We used a machine-learned model to estimate what the named method would give for every value below; these are not calculations or measurements. Some random noise has been added.

The predicted defect-pair binding energy for a single H atom replacing O and the La-on-In substitution on neighbouring sites in InGaZnO4 (remark: all defects neutral), using estimated HSE06, is -0.1 eV.
In the case of Cr(110)/TiB(101) (FeB structure) with an amount of O equivalent to 1/4 ML between film and substrate (remark: this method has passed no lab check, and failed one on pairs that react), the interfacial work of separation from estimated r2SCAN+rVV10 is about 2.6 J/m².
Property: complex binding energy (sum of the two neutral formation energies minus that of the neutral pair); system: a complex of substitutional Bi on the In site and the P-on-O substitution at nearest-neighbour separation in In2O3 (Ia-3); estimated HSE06 value: 1.4 eV.
Evaluating the best-site segregation energy (interface minus semiconductor interior) for YIn3 on Ge(111) with a single Hf interstitial at the interface (remark: an idealized interface) with estimated r2SCAN gives about -2.14 eV.
